Estimates, from a fitted model

# ML-estimated Vickers hardness [gigapascals]; ML-estimated linear thermal expansion coefficient [10⁻⁶/K]; ML-estimated modulus of rigidity [GPa]; ML-estimated Debye temperature [kelvin]; ML-estimated compression modulus [GPa]
La3Mn13.3B1.7 is 6.0, 13.3, 51, 330, 83
DySnGe2 (No. 194) is 1.89, 14.8, 30.3, 238, 71
Nb0.8V1.2SnC is 3.92, 9.4, 75, 366, 169
Gd3Hf3Ti13Ga8 is 6.6, 10.6, 57, 328, 102
HfZr2CoMoC5 is 16.0, 7.4, 146, 570, 250
SrCeTa3Cu is 4.17, 9.2, 31.4, 192, 82
Ga4Si4C7 is 14.5, 5.3, 118, 691, 165
Zr4.976Sn1.244Mg0.73Te2.05 is 5.4, 11.0, 52, 267, 96
Ca0.59Ba0.41CuO2 is 5.6, 14.2, 55, 399, 91
Mg2RuO6 is 7.3, 11.9, 55, 530, 112
Cr2AuC is 5.6, 10.6, 83, 375, 195
Pd0.96Pt0.02P0.03Sb0.99Ag0.03Se0.94S0.02 is 4.12, 13.1, 32.2, 219, 87
Ge3W5 is 9.1, 8.1, 107, 370, 261
CoSbSe is 8.7, 10.4, 75, 371, 112
Sn2Bi2Te2S3 (No. 164) is 0.74, 16.0, 18.8, 176, 41.5
Ti0.09V0.91C is 32.4, 8.1, 198, 922, 274
Nd2Pd2S7 is 3.53, 11.1, 32.2, 284, 73
EuCrFeCoNi is 3.01, 13.1, 42.7, 262, 94
Co4Mo5 is 10.7, 8.9, 103, 439, 257
Ge0.3Si2.7N4 is 25.5, 2.9, 128, 923, 232
Sr8Ca9.6Si4Ge32.4 is 3.99, 15.2, 31.6, 294, 54
Li2NaNbS4 is 1.73, 27.4, 11.6, 257, 24.3
La0.98Sr0.02ScO3 is 8.2, 9.0, 87, 525, 167
Fe7Rh3 is 3.05, 9.9, 66, 372, 164